Rough figures, taken from calculations and perturbed at random

ZnSe (F-43m), interstitial In diffusion, zinc-blende, charge +1 by approximate HSE06 -> long-range migration barrier (in all three dimensions) 0.16 eV
BN (F-43m), interstitial S with charge 0, zinc-blende by approximate HSE06 -> migration barrier (in all three dimensions) 4.76 eV
SiC, vacancy-assisted Te on Si sites (with V_Si) in the +1 charge state, 3C, unpaired electrons: 1 by approximate HSE06 -> diffusion barrier (in all three dimensions) 6.24 eV
quartz-type GeO2, Ru(i) [+1], unpaired electrons: 3 by approximate HSE06 -> hopping barrier for long-range diffusion (along [0 0 1]) 0.29 eV